| Compound | Space group | Case | Functional | Remark | Result |
|---|---|---|---|---|---|
| Cs3SbP8S6O18 | P-1 | - | ML-GW (G₀W₀@r²SCAN) | - | estimated band gap Eg 6.1 eV |
| W7MoS16 | P-6m2 | W on Mo's site, in the growth that favours it most | ML-r²SCAN+rVV10 with HSE06 band edges | further charges may be stable | defect formation energy at mid-gap -0.1 eV |
| InGa2N3 | #33 | - | ML-r²SCAN | - | static dielectric constant ε0 11 |
| AgYSe2 | #164 | - | ML-DD-RSH-CAM with spin-orbit coupling | - | estimated band gap Eg 2.2 eV |
| BaPdTe2O7 | #40 | absolute temperature 300 K | ML-r²SCAN | - | isotopically pure κph 2.8 W/mK |
| Ti5Ge3/silicon(100) interface, with In segregation | - | - | ML-r²SCAN | - | interfacial energy 0.8 J m-2 |
| tantalum(V) nitride (110) [Cmcm] with a strontium selenide (100) [Fm-3m] overlayer | - | - | ML-r²SCAN+rVV10 with HSE06 band edges | - | VBM of SrSe relative to Ta3N5 0.5 eV |
| Fe6Si2B | P-62m | (10-11) surface | ML-r²SCAN | - | surface energy σ 2.3 J m-2 |
| 1L-PtSe2 supported on hafnium ditelluride | - | - | ML-r²SCAN+rVV10 | - | work per unit area to rigidly separate the interface 0.2 J m-2 |
| interface of ZnCdSe (Zn content 6.25%) with CdSeTe (Te content 6.25%) (substrate: ZnTe(001)) | - | - | ML-HSE06 + spin-orbit coupling | this method failed a lab check | CBM of CdSe0.9375Te0.0625 relative to Zn0.0625Cd0.9375Se 0.0 eV |
| amorphous Ge51Si21Se21S7 | - | - | an ML model of a learned potential | - | specific mass 4.2 g cm⁻³ |
| KHg2(CrO3)Cl3 | #36 | - | ML-r²SCAN+rVV10 | - | me* 8 mₑ |